ML-DFT (r2SCAN) gives AcNiO₂(O₂) [#14] a largest atomic moment of 0.94 μB.

ML-r2SCAN+U predicts that La₂MnWO₆ [#225] has a largest atomic moment of 4.1 μB.

ML-r2SCAN+rVV10 predicts that Ca2BiCoS5 [Pnma] has a largest atomic moment of 1.94 μB.

ML-DFT (r2SCAN) gives Ba₂TiMoO₆ [#225] a largest atomic moment of 0.92 μB.

ML-r2SCAN0 predicts that MnAl₇Rh₈F₄₈ [#2] has a largest atomic moment of 3.40 μB.

ML-r2SCAN+rVV10 gives Mn₃InSb₅ [#12] a largest atomic moment of 3.78 μB.

ML-DFT (r2SCAN) gives Ac₃Ru [#70] a largest atomic moment of 0.050 μB.

ML-DFT (PBEsol) predicts that Cr₅Mn₃ [#229] has a largest atomic moment of 0.94 μB.

ML-DFT (r2SCAN) gives Gd₄O₄Se₃ [#8] a largest atomic moment of 7.0 μB.

ML-DFT (r2SCAN) gives Y₃Co₂Ga₄ [#12] a largest atomic moment of 1.54 μB.

ML-r2SCAN+U gives La₂Cu₂Se₅ [#15] a largest atomic moment of 0.383 μB.

ML-hybrid DFT (HSE06) predicts that Cu₂UO₅ [#12] has a largest atomic moment of 0.72 μB.